compound & space group & case & functional & remark & result \\
\hline
Ge0.65Te0.2B0.12Ti0.03O1.94 glass & - & - & ML-r²SCAN & a learned potential made the glass & zero-frequency dielectric constant 8.0 \\
CCsFO3Zn & Cm, #8 & - & ML-r²SCAN & - & total (electronic + ionic) dielectric constant 6.6 \\
junction between In0.5625Ga0.4375As and AlAs0.25Sb0.75 on In0.75Al0.25P(001) & - & - & ML-HSE06+SOC & this method failed a lab check & hole barrier from In0.5625Ga0.4375As into AlAs0.25Sb0.75 -0.27 eV \\
a-Al2O3 with a LuRe metal gate & - & - & ML-r²SCAN & a learned potential made the glass; this method failed a lab check & effective work function of the metal on the dielectric 3.40 eV \\
a-Sr-Si-Hf-W-O (cation ratio Sr:Si:Hf:W = 42:24:21:13) & - & - & ML-r2SCAN+rVV10 & a learned potential made the glass & E-modulus 63 GPa \\
Sr4Al2Si2O11 & C2 & O vacancy & ML-r2SCAN with HSE06 band edges & further charges may be stable & ε(+/0) − E_v 4.09 eV \\
Ag2CdS2SiTe2(0 0 1) surface & C2/m, #12 & - & ML-r2SCAN+rVV10 & - & ionisation energy 5.15 eV \\
Cl4Li2Sr & C2/m, #12 & - & ML-r2SCAN+rVV10 & - & effective mass of a hole (m*_h) 2.44 mₑ \\
a-Al2O3 with a largely disordered NbSr metal gate & - & - & ML-r²SCAN & a learned potential made the glass; this method failed a lab check & effective work function of the metal on the dielectric 3.15 eV \\
Ge12O47Si12Te & P1, #1 & - & ML-HSE & - & estimated band-gap energy 3.66 eV \\
Al2In2MgSc3 & Cmcm, #63 & - & ML-r²SCAN & - & formation energy from the elements -0.43 eV per atom \\
Cd(0001)/B-terminated CuAl2-structured W2B(001) interface & - & - & ML-r2SCAN+rVV10 & this method failed a lab check & work of separation (WoS) 1.62 J/m2 \\
interface between Zr2Pd and Si(110), with segregated Zr & - & - & ML-r2SCAN with HSE06 band edges & this method failed a lab check & Φ_Bn 0.33 eV \\
MgHgAs8 & P21 & - & ML-r²SCAN & - & electron effective mass m* 0.267 mₑ \\
BaLa2PdO5 & P4/mbm & Hf on La's site & ML-HSE & further charges may be stable & ε(0/−) − E_v 3.21 eV \\
Hf5Ge3 on c-BN(001) & - & - & ML-r2SCAN with HSE06 band edges & this method failed a lab check & Φ_Bn 3.14 eV \\
interface between ZrZn2 and Ge(110) & - & - & ML-r2SCAN with HSE06 band edges & this method failed a lab check & Φ_Bn 0.46 eV \\
a-BaCaTe2/GaN insulator-semiconductor interface & - & - & ML-r2SCAN with hybrid band edges & a learned potential made the glass; this method failed a lab check & conduction band offset (barrier for electrons) 1.07 eV \\
ordered Ba1.5Sr0.5LaTaO6(2 -1 1) surface & P1, #1 & - & ML-r2SCAN+rVV10 & - & surface energy γ 1.25 J/m2 \\
CoFe2SbW2 & I-42d, #122 & - & ML-r2SCAN+rVV10 & - & estimated band-gap energy 0.34 eV \\
junction between β-Al0.25Ga1.75O3 and β-Al1.25In0.25Ga0.5O3 on β-AlIn0.5Ga0.5O3(010) & - & - & an ML model of a dielectric-dependent hybrid+SOC & this method failed a lab check & hole barrier from β-Al0.25Ga1.75O3 into β-Al1.25In0.25Ga0.5O3 0.20 eV \\
Ni0.77Y0.2Ir0.03 glass & - & - & ML-r²SCAN & a learned potential made the glass & ΔE_f -0.16 eV per atom \\
BaCa(CO3)2 & P21/m & Cl on O's site, in the growth that favours it most & ML-r2SCAN with HSE06 band edges & further charges may be stable & formation energy with the Fermi level at midgap 3.21 eV \\
AlGe8Sb & R3m & - & ML-r2SCAN+rVV10 & - & bulk elastic modulus 69 GPa \\
Te0.56Se0.35Sb0.09 glass & - & - & ML-r2SCAN+D3 & a learned potential made the glass & estimated electronic band gap ignoring tail states 0.94 eV \\
GeIn4S4 & Pa-3, #205 & Si_Ge defect & an ML model of the study of a defect (r2SCAN, against HSE06's band edges) & further charges may be stable & energy of formation of the defect with the Fermi energy at the gap centre, in the growth limit that favours it 0.09 eV \\
ordered Na1.5Li0.5Cd0.5Hg0.5SnSe4 & P-1, #2 & - & ML-r2SCAN+rVV10 & - & shear modulus μ 10.6 GPa \\
CCrLa(1 1 0) surface & P4/nmm, #129 & - & ML-r2SCAN+rVV10 & - & surface energy γ 1.19 J/m2 \\
CsLiLa2O4 & Cmcm & Tb on Li's site & ML-HSE & further charges may be stable; 4f levels left out & ε(+/0) − E_v 4.52 eV \\
K(110) on HfN(110) (rock salt structure) & - & - & ML-r2SCAN+rVV10 & this method failed a lab check & work of separation (WoS) 1.20 J/m2 \\
Al2Co3Ge3O12(1 1 0) surface & Ia-3d, #230 & - & ML-r²SCAN & - & surface energy γ 1.57 J/m2 \\
amorphous Si61Bi39 oxynitride with 53% N & - & - & ML-r2SCAN+rVV10 & a learned potential made the glass & ΔE_f -1.51 eV per atom \\